Crystal, Symmetry, Theory, Remark, Result
Cs3Li2Bi2Pt3O10, P4nc, ML-r²SCAN+rVV10, -, predicted Eg 0.00 eV
"AgNi gate electrode on amorphous ZrO2, interfacial oxygen 4.5 nm⁻²", -, ML-DFT-r2SCAN, a learned potential made the glass; this method failed a lab check, effective work function 5.05 eV
NbSi2 (11-21), "P6_422, hexagonal", ML-DFT-r2SCAN, -, electron work function 4.35 eV
CaAu5/GaN(0001) interface, -, ML-DFT-r2SCAN, -, interfacial energy 0.81 J/m²
Zn2Ge5N8, "P2_1/m, monoclinic", ML-DFT-HSE06, -, predicted Eg 2.85 eV
amorphous Si47K36P17 oxide, -, ML-r²SCAN+rVV10, a learned potential made the glass, dens. 2.34 g/cc
SrAl2 (0001), "P6_3/mmc, hexagonal", ML-DFT-r2SCAN, -, electron work function 2.26 eV
P213 PdGa(100) on I-42m Ag2BaGeS4(110), -, ML-r²SCAN+rVV10 with HSE06 band edges, this method failed a lab check, n-type Schottky barrier 1.03 eV